Output of a DFT surrogate for possibly hypothetical materials

ML-HSE06 + spin-orbit coupling predicts that the ZnCdSe (Zn content 6.25%)–AlPSb (Sb content 56.25%) heterointerface, coherently strained to (001)-oriented AlSb has an estimated second layer's gap of 0.93 eV.